Estimates, from a fitted model

Columns: ML-estimated fundamental gap [eV]; ML-estimated relative permittivity; ML-estimated enthalpy of formation [eV/at.]; ML-estimated Debye temperature [kelvin]
B4GeNa2O9 4.91, 5.8, -2.5, 492
AsFeNaO4 2.60, 8.5, -1.8, 404
Cs2Ge3HgS8 2.92, 9.3, -0.75, 177
CsTb2CuSe4 1.57, 13.1, -1.7, 210
CdAl4S7 3.89, 8.7, -1.3, 325
BiLaOSeTe 0.25, 65, -1.7, 187
Cs3Bi0.71Sb1.29Br9 2.40, 13.5, -1.3, 127
AsBiCaGd4O7 1.65, 20.2, -3.1, 294